compound; symmetry; system; functional; remark; result
trigonal Cs2Zn6Nb2O9(VO4)2; #149; -; ML-HSE06; -; estimated band gap 4.48 eV
glassy Al0.64Te0.36O1.68; -; -; ML-r²SCAN; a learned potential made the glass; static dielectric constant 11.5
Pt2Si (112)/RbLaS2 (0001) interface; -; -; ML-r2SCAN+rVV10 with HSE06 band edges; this method failed a lab check; electron barrier 3.11 eV
Pt2Au2Sb5; I4/mmm; -; ML-r2SCAN+rVV10; -; energy of formation -0.16 eV per atom
amorphous Si81Mo8P9Y2 oxide; -; -; ML-r²SCAN; a learned potential made the glass; static dielectric constant 4.41
rhombohedral Nb6Zn7; #166; -; ML-r²SCAN; -; plasma frequency 2.33 eV
trigonal Zr3Cu3Ni2Ir; #164; -; ML-r²SCAN; -; resistivity at 300 K 50 μΩ cm
Ga2AsP (001)–NbN interface; -; -; ML-r²SCAN; -; interface energy 0.63 J/m²
rhombohedral BaVGa2Se4S3; #148; Se on the Ba site; ML-HSE06; further charges may be stable; transition level above valence band (0/-1) 0.98 eV
LiBeBO3; P-1; -; ML-r²SCAN; -; mean lattice thermal conductivity with one isotope of each element at 300 K by the Boltzmann equation in r2SCAN 21.6 W/(m K)
trigonal Mg4Y2O9; #165; -; ML-r²SCAN; -; mean lattice thermal conductivity with one isotope of each element at 300 K by the Boltzmann equation in r2SCAN 5.9 W/(m K)
SrBi2Ga2O7; R32; -; ML-r²SCAN; -; mean electron mass 1.14 electron masses